Estimates, from a fitted model

Columns: ML-estimated hardness H [GPa]; ML-estimated Debye characteristic temperature [K]; ML-estimated formation enthalpy per atom [eV atom⁻¹]; ML-estimated volume per atom [Å³ per atom]; ML-estimated thermal conductivity [W/(cm K)]
Sr2LiAlSiGe = 3.9, 342, -0.52, 24.2, 0.0160
TaCu2 = 5.5, 333, -0.01, 13.64, 0.458
Co5Si3 = 11, 522, -0.45, 11.12, 0.128
Ba3S0.52Mo1.48O9 = 3.6, 284, -2.7, 15.34, 0.0173
Pd0.4S0.6 (space group #225) = 3.0, 235, -0.29, 19.45, 0.183
ZrTiHfCrVC5 (space group #225) = 25, 656, -0.70, 10.85, 0.099
Mn2NB2 = 17, 730, -0.52, 8.26, 0.232
Au3C = 2.7, 161, 0.49, 15.65, 0.187
CeGa1.23Si0.77 = 4.8, 328, -0.71, 22.1, 0.0261
W7B3 (space group #186) = 22, 451, -0.22, 12.40, 0.320
Nb0.85Ti0.15C = 30, 809, -0.77, 10.91, 0.388
Ru2Si (space group P63/mmc) = 9, 428, -0.36, 13.05, 0.140
Nb3.9Ge0.1 = 1.6, 276, -0.06, 17.99, 0.312
Al2.9285Ni2.0495Fe0.0176O0.0044 = 14, 584, -0.59, 13.55, 0.74
Rb1.8K0.2In3 = 1.2, 151, -0.24, 37.0, 0.0076
Hf3.92Ti0.08TaC5 = 28, 559, -1.0, 12.25, 0.314
Ta2As = 7.7, 305, -0.46, 16.88, 0.085
KBrO2 = 1.0, 202, -0.8, 19.42, 0.0153
Ho5Te8 = 2.0, 198, -1.6, 32.2, 0.0131
Te2Pd0.92Ni0.08 = 1.9, 209, -0.30, 23.9, 0.197
Hg2Ge (space group #225) = 1.1, 123, 0.09, 23.0, 0.137
Ti0.94W0.06C = 31, 876, -0.9, 10.53, 0.346
SmRu11V = 5.9, 364, -0.03, 14.88, 0.136
Ca2LiScGe2 (space group P4/nmm) = 3.7, 371, -0.74, 22.6, 0.0223
Cr3Sn2O3 = 4.2, 339, -1.4, 14.23, 0.127
GeB2Mo5 = 16, 484, -0.36, 12.71, 0.220
Zr3CO2 = 15, 526, -2.3, 12.62, 0.250
Co0.96Ni0.029Ge0.015S0.3187SbO0.6773 = 9, 356, -0.74, 15.38, 0.0324
SrSe2 = 2.2, 232, -1.5, 28.1, 0.0175
Ag5Pd3F14 = 1.5, 193, -1.3, 14.17, 0.0099
Ho6CoSe2 = 3.4, 211, -0.9, 24.2, 0.0136